Machine-learning estimates, not calculations

surrogate r2SCAN+rVV10 predicts that Ni(001) deposited on Sr-terminated orthorhombic perovskite-type SrSnO₃(010) (remark: this method failed a lab check: a work of adhesion's change between two substrates) has an ideal work of separation (W_sep) of 1.27 J/m².